<!-- BaTi2MnO6 ML-estimated static relative permittivity: 45 -->